Within ML-r2SCAN with HSE06 band edges, Ni at the Na position in K4Na2Mo3O12 (P-1, No. 2) (remark: further charges may be stable) is found to have a transition level above valence band (0/-1) of 5.4 eV.
amorphous In53Sn24Hf16W7 oxide was studied in ML-r²SCAN (remark: a learned potential made the glass), where its static dielectric constant equals 17.